Machine-learning estimates, not calculations

crystal; method; ideal work of separation [J m⁻²]
Pnnm FeP2(001) deposited on P63/mmc InGaO3(0001); surrogate r2SCAN+rVV10; 1.6